Machine-learning estimates, not calculations

At the ML-hybrid DFT (HSE06) level, the C-Mo pair (C<sub>N</sub>–Mo<sub>B</sub>) in h-BN shows an association energy for C<sub>N</sub><sup>-</sup> + Mo<sub>B</sub><sup>0</sup> → (C<sub>N</sub>–Mo<sub>B</sub>)<sup>-</sup> (positive if bound) of 0.88 eV.